Machine-learning estimates, not calculations

beta-silicon nitride [P6₃/m, #176], sulfur-germanium pair (S(N)–Ge(Si)) by ML-predicted HSE06 → binding energy E_b (energy cost of separating the pair) for Ge(Si)× + S(N)′ ⇌ (Ge(Si)-S(N))′ 2.02 eV
rutile germania [P4₂/mnm, #136], carbon-beryllium pair (C(O)–Be(Ge)) by ML-estimated HSE06 (remark: shallow levels aren't counted) → E(2+/0) - E_VBM 2.55 eV
hafnia [Pca2₁, #29], tellurium-silicon pair (Te(O)–Si(Hf)) by surrogate HSE06 → binding energy E_b (energy cost of separating the pair) for neutral defects 1.98 eV
hafnon (hafnium orthosilicate), iron-yttrium pair (Feᵢ–Y(Hf)) by estimated HSE06 (remark: shallow levels aren't counted) → E(0/-) - E_VBM 4.63 eV
IGZO [P2/m, #10], vacancy-silicon pair (Va(Ga)–Si(Ga)), an ordered alloy by ML-HSE06 (remark: shallow levels aren't counted) → E_CBM - E(+/2-) 1.6 eV
beta-gallium(III) oxide [C2/m, #12], lithium-lanthanum pair (Li(Ga)–La(Ga)) by ML-predicted HSE06 (remark: shallow levels aren't counted) → E(+/0) - E_VBM 1.17 eV
tungsten diselenide [P6₃/mmc, #194], interstitial sulfur diffusion, bulk 2H, q = +2 by surrogate r2SCAN → migration barrier 1.36 eV
theta-aluminum oxide [C2/m, #12], carbon-zirconium pair (Cᵢ–Zr(Al)) by ML-predicted HSE06 (remark: shallow levels aren't counted) → E(-/2-) - E_VBM 6.55 eV